ML estimates for possibly hypothetical materials (not simulated directly):

When the (01-1) ordered Ba1.2Sr0.8WN2O2 surface (P-1) is calculated with ML-DFT-r2SCAN, the ionization potential is 3.63 eV.
We ran ML-DFT-r2SCAN on Fe–Sc–B amorphous alloy (71 at.% Fe, 11 at.% Sc and 18 at.% B) (remark: a learned potential made the glass) and found that its formation energy E_f is 0.00 eV per atom.
We ran ML-DFT-r2SCAN on K3Co7P37Pd6 (P2/m) and found that its predicted band gap is 0.00 eV.
We ran ML-DFT-r2SCAN on the (112) Y2ZnRuO6 surface (P21/c) and found that its specific surface energy is 1.39 J m-2.
When orthorhombic PtF4(100) deposited on hexagonal BaNiO3(10-10) is calculated with ML-r2SCAN+rVV10 with HSE06 band edges, the valence band offset (PtF4 relative to BaNiO3) is -0.70 eV.
When SnZnSc3SbS8 (Pmm2) is calculated with ML-DFT-HSE06, the ΔE_f is -1.37 eV per atom.
We ran ML-r2SCAN, quasi-harmonic to first order on MoRu (Pnma) and found that its r²SCAN orientation-averaged coefficient of linear thermal expansion at 300 K is 6.6 ×10⁻⁶ K⁻¹.
When NaRb2GaCl6 (P21/c) is calculated with ML-r2SCAN+rVV10, the predicted band gap is 4.34 eV.